Machine-learning estimates, not calculations

Within ML-HSE06, a complex of a V_Hf vacancy and an extra, interstitial N atom in monoclinic HfO2 is found to have a Fermi-level-dependent binding energy at mid-gap of 3.29 eV.